At the ML-r2SCAN+rVV10 with HSE06 band edges level, Fm-3m Ag(111) on Pmc21 InGaN2(010) [wurtzite (10-10)] (remark: this method failed a lab check) shows a φBn of 0.35 eV.
At the ML-r2SCAN meta-GGA level, Rb4AgBr5 (I4/m, tetragonal) shows a predicted band gap of 3.39 eV.
According to ML-HSE06 hybrid DFT, Al on Si's site in CaMg3SiN4 (I41/a) (remark: further charges may be stable) has an E(0/1-) - E_VBM of 0.52 eV.
According to ML-r2SCAN+rVV10 with HSE06 band edges, TlBr (100)/Sb2Te2Se (0001) has a valence band offset Ev(film) − Ev(substrate) of -0.43 eV.
At the ML-r2SCAN+rVV10 level, Sb20Te55Se25 glass (at.%) (remark: a learned potential made the glass) shows a Young modulus of 19.6 GPa.
At the ML-r2SCAN+rVV10 level, amorphous Cr52Zr27Al21 oxide (remark: a learned potential made the glass) shows a Young modulus of 73 GPa.
According to ML-r2SCAN+rVV10, Rb2SiCl6 (Fm-3m, cubic) has a heat of formation of -1.87 eV atom⁻¹.
At the ML-HSE06 hybrid DFT level, Vac_O in MgGaO(BO3) (Pnma, orthorhombic) (remark: further charges may be stable) shows an E(0/1-) - E_VBM of 5.48 eV.